| Formula | Space group | Theory | Estimated Eg [eV] |
|---|---|---|---|
| C7H7NO2S | P21/c, monoclinic | ML-HSE06 | 4.19 |